At the ML-DFT (r2SCAN) level, In3Cu3Ag8Te (P6/mmm) shows an energy of formation of 0.01 eV per atom.

According to ML-r2SCAN+rVV10, Cs2PtIr2Te6 (P-31m) has a mean electron mass of 0.52 electron masses.

At the ML-DFT (r2SCAN) level, TiNb2CoRu2 (P-3m1) shows a shear modulus of 85 GPa.

At the ML-r2SCAN+rVV10 level, amorphous W19.1Te4Zr3.8O73 (remark: a learned potential made the glass) shows a density of 5.52 g/cm³.

According to ML-r2SCAN+rVV10, monolayer SnSe on AuIn2(111) has a unrelaxed work of separation of 0.64 J/m².

According to ML-r2SCAN+rVV10 with HSE06 band edges, a H_i center in TeO2 (Pbca) (remark: further charges may be stable) has a transition level above valence band (+1/0) of 2.75 eV.

According to ML-DFT (r2SCAN), Cs2CdSi (Cmcm) (remark: without LO-TO splitting) has a top optical phonon of 284 cm⁻¹.

According to ML-r2SCAN+rVV10 with HSE06 band edges, the TaS2–1L-SnO interface (remark: this method failed a lab check) has an electron barrier of 3.28 eV.

According to an ML model of a dielectric-dependent hybrid with spin–orbit coupling, the LaScO3/La0.5Y0.5LuO3 heterojunction grown on CaZr0.75Hf0.25O3(001) (remark: this method failed a lab check) has an electron barrier from the first layer into the second of 0.76 eV.

At the ML-r2SCAN+rVV10 level, amorphous In87Sn13 oxide (remark: a learned potential made the glass) shows a formation energy of -1.77 eV/atom.

According to ML-r2SCANh, AcY3Ti4O14 (R-3m) has an energy of formation of -3.68 eV per atom.

At the ML-r2SCAN+rVV10 level, P3221 SiO2(01-11) on Pnma Sr3GeO(100) (remark: this method failed a lab check) shows a work of separation of 2.24 J/m².

According to ML-r2SCAN+rVV10 with HSE06 band edges, TiAl(101) deposited on SnO2-terminated BaSnO3(001) has an electron barrier of -0.68 eV.

According to ML-r2SCAN+U, the (110) facet of MoO(OH) (I4/m) has an ionization potential of 4.71 eV.

According to ML-DFT (r2SCAN), Ca9Al4Zn4Ga18 (Immm) has a bulk modulus of 59 GPa.

According to ML-HSE06 on a learned potential's paths, O vacancy hopping in ZrTa2Ti3Bi2O16 (P-1) (ion charge: -2, path: the easiest) has a migration barrier of 0.86 eV.

According to ML-r2SCAN with HSE06 band edges, a Cl_Te center in La2HfTe5 (Pnma) (in the growth that favours it most) (remark: further charges may be stable) has a formation energy with Fermi level in mid gap of 0.35 eV.

At the ML-DFT (r2SCAN) level, SiGe(110) with a ScPd overlayer shows an interface energy of 0.18 J/m².

At the ML-hybrid DFT (HSE06) level, the (101) surface of Be2Si2As3P (C2) (from the bulk band edges) shows an ionization potential of 5.64 eV.

According to ML-DFT (r2SCAN), MnWNi2Si2 (P-3m1) has a shear modulus of 102 GPa.

According to ML-r2SCAN+rVV10, amorphous Zr35.3Hf3.1O31.4N30.2 (remark: a learned potential made the glass) has a Young's modulus of 153 GPa.

According to ML-r2SCAN+rVV10, the Cu(110)–1L-phosphorene interface has a unrelaxed work of separation of 1.67 J/m².

At the ML-r2SCAN+rVV10 with HSE06 band edges level, CoAl(110) on SiO2(111) (α-cristobalite structure) shows an electron barrier of 4.55 eV.

At the ML-DFT (r2SCAN) level, Tb2Cu6Ga (C2/m) shows an energy of formation of -0.27 eV per atom.